At the ML-DD-RSH-CAM level, a phosphorus dopant on a sulfur site in Ce2InNa3S6 (space group No. 8) (remark: further charges may be stable) shows a transition level above valence band (+1/0) of 1.17 eV. According to ML-r2SCAN+rVV10, KCuAsS4 (space group I4/mcm) has a hole mass of 2.63 m_e.